- monoclinic ZrMg2Ga4 (space group C2/c): ML-r²SCAN colour CIELAB (L*) 80.5
- orthorhombic Mo2RhSr (space group Pmm2): ML-r²SCAN colour CIELAB (L*) 78.0
- monoclinic Ta3Nb2Mo (space group P2_1/m): ML-r²SCAN colour CIELAB (L*) 77.7
- triclinic Sr4AlCu2Si4Ge (space group P1): ML-r²SCAN colour CIELAB (L*) 71.4
- orthorhombic Y3Ga4Al4 (space group Immm): ML-r²SCAN colour CIELAB (L*) 80.3
- orthorhombic Au3Ga2Pt (space group Pmmn): ML-r²SCAN colour CIELAB (L*) 83.8
- orthorhombic CaY4Zn16N (space group Immm): ML-r²SCAN colour CIELAB (L*) 80.8
- tetragonal Fe9InSi2 (space group P4/mmm): ML-r²SCAN colour CIELAB (L*) 80.7
- InSn3Sb (space group Cc): ML-r²SCAN colour CIELAB (L*) 78.4
- tetragonal Ta4Mo3Cr (space group P4/mmm): ML-r²SCAN colour CIELAB (L*) 76.8
- orthorhombic ZrCr14Hf (space group Cmmm): ML-r²SCAN colour CIELAB (L*) 77.0
- cubic YTa15 (space group Pm-3m): ML-r²SCAN colour CIELAB (L*) 71.2